Predictions of a model fitted to DFT for real and hypothetical materials (not first-principles results).

1. CsRbBe2P2 (space group I-42m), at 300 K: ML-r2SCAN+rVV10 κ_L (isotopically pure) 4.6 W/(m K)
2. ErRuO4 (space group P21/c): ML-r2SCAN meta-GGA isotopically pure average lattice thermal conductivity at 300 K (r2SCAN, BTE) 4.1 W/(m K)